Machine-learning estimates for known or invented materials:

TlBr(110) [Pm-3m] on top of Cu3TaSe4(100) [P-43m] by ML-r2SCAN+rVV10 (remark: this method failed a lab check) -> work of separation 0.63 J m⁻²
PtSb(10-10) [P63/mmc] on top of MgIn2S4(100) [Fd-3m] by ML-r2SCAN+rVV10 (remark: this method failed a lab check) -> work of separation 0.68 J m⁻²
Co2Si(001) [Pnma] on top of Te2O5(001) [P21] by ML-r2SCAN+rVV10 (remark: this method failed a lab check) -> work of separation 1.80 J m⁻²
MoSi2(110) [I4/mmm] on top of LaSe(100) [Fm-3m] by ML-r2SCAN+rVV10 (remark: this method failed a lab check) -> work of separation 1.80 J m⁻²
MgSc2S4(110) [Fd-3m] on top of LaB6(111) [Pm-3m] by ML-r2SCAN+rVV10 (remark: this method failed a lab check) -> work of separation 0.79 J m⁻²
RbLaS2(0001) [R-3m] on top of YSi(010) [Cmcm] by ML-r2SCAN+rVV10 (remark: this method failed a lab check) -> work of separation 0.31 J m⁻²
Pnma YCrO3(100) on F-43m CuI(110) by ML-r2SCAN+rVV10 (remark: this method failed a lab check) -> work of separation 0.74 J m⁻²
Cmcm Sr2Ta2O7(010) on P63/mmc RhTe(10-10) by ML-r2SCAN+rVV10 (remark: this method failed a lab check) -> work of separation 0.41 J m⁻²
RbCl(100) [Fm-3m] on top of Si3Ge(210) [P-4m2] [diamond structure (310)] by ML-r2SCAN+rVV10 (remark: this method failed a lab check) -> work of separation 0.27 J m⁻²
ScAl3(111) [Pm-3m] on top of BaAu2O4(110) [I41/a] by ML-r2SCAN+rVV10 (remark: this method failed a lab check) -> work of separation 4.85 J m⁻²
Sc2O3(110) [Ia-3] on top of Ge(110) [Fd-3m], fit 2 by ML-r2SCAN+rVV10 (remark: this method failed a lab check) -> work of separation 0.94 J m⁻²
RuSb2(010) [Pnnm] on top of MoSe2(0001) [P63/mmc] by ML-r2SCAN+rVV10 (remark: this method failed a lab check) -> work of separation 0.31 J m⁻²
BeO(10-10) [P63mc] on top of Tl2PtCl6(111) [Fm-3m] by ML-r2SCAN+rVV10 (remark: this method failed a lab check) -> work of separation 0.36 J m⁻²
I4/mcm Ta2Si(211) on R-3c InF3(01-12) by ML-r2SCAN+rVV10 (remark: this method failed a lab check) -> work of separation 1.98 J m⁻²
Pmc21 InGaN2(100) [wurtzite (11-20)] on P4/nmm PbBrF(001) by ML-r2SCAN+rVV10 (remark: this method failed a lab check) -> work of separation 0.81 J m⁻²
Sb2Te(0001) [P-3m1] on top of Cu3Ge(001) [Pmmn] by ML-r2SCAN+rVV10 (remark: this method failed a lab check) -> work of separation 0.84 J m⁻²